Estimated by a model fitted to DFT

With surrogate r²SCAN, we obtain for N migration by the vacancy mechanism in HfO2 in P21/c (monoclinic, on O's site, paired with a vacancy of O, charge -1) a migration barrier of 3.2 eV. Calculations on migration of the N interstitial in SiC in F-43m (3C, q=-1) with ML-estimated HSE06 yield a migration barrier of 2.44 eV.